Machine-learning estimates, not calculations

estimated r2SCAN+rVV10 predicts that Fddd Sc₂Te₃(001) deposited on Fd3̄m ZnGa₂O₄(110) has a work of separation of 1.17 J/m².